This document contains no calculations or measurements, only machine-learned estimates of what each named method would give. Some random noise has been added.

The value we adopt for the ML-predicted HSE06 E_bind for neutral defects (isolated defects minus complex) of the complex formed by Ru substituting for Ge and Sc in an interstitial position in zinc blende SiGe (ordered alloy) is 1.95 eV.
ML-predicted r2SCAN puts the segregation energy (energy change on moving the dopant from inside the semiconductor to its most stable interface site) for a single zinc atom replacing Si at the interface of Si(110) with an overlayer of Cr3Si (remark: an idealized interface) at -1.67 eV.
We consider the Ni-Sr pair (Niᵢ–Sr(Si)) in silicon, for which the ML-predicted HSE06 binding energy (positive if they attract) (between neutral defects) is 2.36 eV.
If ML-predicted HSE06 is used for a F_{i}-W_{Ga} pair in beta-Ga2O3 (C2/m), the resulting pair binding energy (neutral defects, positive means attraction) is about 2.8 eV.
What does ML-predicted HSE06 give for the E_bind for neutral defects (energy cost of separating the pair) of Al replacing Ti paired with Si replacing Ti in anatase TiO2? 0.5 eV.
For bismuth on a host lattice site sitting between the NbCo2Ga (relaxed from COD 1524143) film and the Si(100) surface (remark: an idealized interface), ML-predicted r2SCAN gives the bulk-to-interface transfer energy (dopant energy at the best interface site minus that in the semiconductor) as -2.05 eV.
Within ML-predicted r²SCAN+rVV10, the relaxed interfacial work of separation for Cu(111) in contact with Ta-terminated TaN(0001) (tungsten carbide structure) across an interface containing 11.5 zirconium atoms per square nanometre (remark: this method has passed no lab check, and failed one on pairs that react) comes to 3.2 J/m2.
Within ML-predicted r2SCAN, the interface segregation energy (referenced to the dopant inside the semiconductor, negative if the best interface site attracts it) for antimony on the Si sublattice located at the Si(100)/YRh2 (relaxed from COD 1537870) boundary (remark: an idealized interface) comes to -0.4 eV.
Estimated E_bind (neutral defects, positive = bound) for Ba on Si's site next to Cd on Ge's site in zinc-blende SiGe (F-43m, an ordered alloy) (ML-predicted HSE06): 1.9 eV.
Entry for Al(001) on HfSi2(111) (C49 type) with 9.2 atoms/nm² of oxygen trapped beneath the film (remark: this method has passed no lab check, and failed one on pairs that react): ML-predicted r²SCAN+rVV10 relaxed separation work = 1.0 J/m2.
Note on Ba on In's site next to interstitial Cr in bixbyite In2O3 (Ia-3): binding energy (energy cost of separating the pair) for neutral pair from neutral constituents with ML-predicted HSE06 is 3.78 eV.
The short answer is that the ML-predicted r2SCAN dopant segregation energy (positive if the dopant prefers the semiconductor interior to every interface site) for antimony occupying one Si site placed at the Au2Ga-on-Si(100) interface (remark: an idealized interface) is about -1.2 eV.
The ML-predicted HSE06 binding energy (positive if they attract) (between neutral defects) for F on Si's site next to Li on Ge's site in zinc-blende SiGe (F-43m, an ordered alloy) is about 3.4 eV.
For one tantalum atom in place of a host Mo atom as a nearest neighbour of one sodium atom adsorbed on the sheet in monolayer MoSe2, we find the ML-predicted HSE06 pair binding energy (neutral charge states, negative if unbound) to be 1.9 eV.
As for one beryllium atom in place of a host Si atom at the interface of Si(110) with an overlayer of HfGa3 (remark: an idealized interface), the segregation energy (minimum dopant energy over interface sites minus its energy within the semiconductor) with ML-predicted r2SCAN comes out at -1.6 eV.
Turning to the Co-vacancy pair (Coᵢ–Vac_O) in rutile TiO₂, the ML-predicted HSE06 complex binding energy for neutral pair from neutral constituents (> 0 is attractive) amounts to about 0.37 eV.
For substitutional Ca neighboring the S interstitial (Ca_{Si}–S_{i}) in Si, the E_bind (neutral pair from neutral constituents, positive means attraction) at the ML-predicted HSE06 level of theory is 2.8 eV.
